crystal, symmetry, method, energy of cohesion [eV/atom]
Nb2BaIr2PtAl2Sb, No. 119, ML-r2SCAN, 5.69
As2Ir2In, C2/c, ML-r2SCAN, 4.75
Cs3K5Rb2Ag20P10, C2/c, ML-r2SCAN+rVV10, 2.91
Ga2WN4, No. 55, ML-r2SCAN, 5.06
WMnIr2, No. 123, ML-r2SCAN, 6.64
Cd2CrO2(AlO3), No. 55, ML-r2SCAN, 4.76
CaPt6Hf4, No. 164, ML-r2SCAN, 6.71
RbGaUO2(PO4)2, No. 2, ML-r2SCAN, 5.61
Pd4Ge3S9, No. 146, ML-r2SCAN, 3.76
Hf6Cu2IrS5, No. 162, ML-r2SCAN, 6.08
Ag2NbSn3Se6, No. 12, ML-r2SCAN, 3.52
La3Zn3In3Fe4, No. 143, ML-r2SCAN, 3.40
Ca2ZnAuN, No. 123, ML-r2SCAN, 3.48
Mn3Ni3Pd2, R3m, ML-r2SCAN, 4.26
Cu3ZrO5, No. 6, ML-r2SCAN, 5.15
PbAcBi11Sc10TiO36, P1, ML-r2SCAN, 5.55
CaMg8Cu4, No. 139, ML-r2SCAN, 2.43
Na2CeY2Se6, No. 12, ML-r2SCAN+rVV10, 4.78
Ni6Ge3V, Amm2, ML-r2SCAN, 4.67
C26H34Cl2N6O4, No. 2, ML-r2SCAN+rVV10, 4.71
CsYS2, No. 166, ML-r2SCAN+rVV10, 5.02
Ba2La2Ti2AlFeO12, P-1, ML-r2SCAN, 6.48
Ca3Hf5, No. 123, ML-r2SCAN, 4.68
RbP2B2, No. 75, ML-r2SCAN+rVV10, 4.44
RuIr2Te6, C2/m, ML-r2SCAN, 4.14
Li2SrBr4, Pnma, ML-r2SCAN, 3.45
Ta2Fe3Ga, R-3m, ML-r2SCAN, 5.67
Nb5Si, No. 65, ML-r2SCAN, 6.37
LaPdSiH, No. 187, ML-r2SCAN, 4.59
ZnIn2Cu4Si2Pd, F-43m, ML-r2SCAN, 3.55
Cs2NaScF6, Fm-3m, ML-r2SCAN, 4.77
Ta2O3(SO4)2, No. 166, ML-r2SCAN+rVV10, 5.83